These notes report only estimates from a machine-learned model of what the named methods would give, not calculations or measurements. Some random noise has been added.

The bulk-to-interface segregation energy obtained with estimated r2SCAN for the Zr2Si (relaxed from COD 2310931)/SiGe(110) interface with Be on a host lattice site (remark: an idealized interface) is -1.65 eV.
Within the estimated HSE06 approximation, the pairing energy (isolated neutral defects minus neutral pair, positive if bound) for the nearest-neighbour pair of Be on the Te sublattice and Mn occupying one Te site in monolayer MoTe2 takes the value 0.8 eV.
Estimated HSE06 predicts the pair binding energy (energy of the isolated neutral defects minus that of the neutral pair) for the Sc interstitial directly beside Cr at a site normally held by B in cubic BN to be 3.5 eV.
Based on estimated r2SCAN, the segregation energy (negative when the best interface site is more stable than a site inside the semiconductor) for a single Na interstitial at the buried interface of Pt-covered Si(001) (remark: an idealized interface) is estimated at about -1.2 eV.
For an interface between amorphous SiO2 and Ge(001) containing the Sc interstitial (remark: an idealized interface; a learned potential made the glass), we find the estimated r2SCAN dopant segregation energy (best interface site relative to the semiconductor interior, negative if the interface is preferred) to be -3.8 eV.
Next is the Pt(111)/wurtzite-type ZnO(11-20) interface after the addition of 9.2 Si atoms per square nanometre (remark: this method failed a lab check: a work of adhesion's change between two substrates), where estimated r2SCAN+rVV10 puts the relaxed work of separation (cost per unit area of detaching the film, with the impurity on the more favourable face) at 2.5 J/m².
For reference, the estimated HSE06 defect-defect binding energy for the nearest-neighbour configuration of the H_N substitutional defect and an extra H atom between lattice sites in β-Si3N4 (remark: all defects neutral) is 3.07 eV.
Checked the estimated HSE06 binding energy (cost of moving the two defects far apart, all species neutral) for a single Cu atom replacing Zr and the O vacancy side by side in ZrO2 and got 5.67 eV.
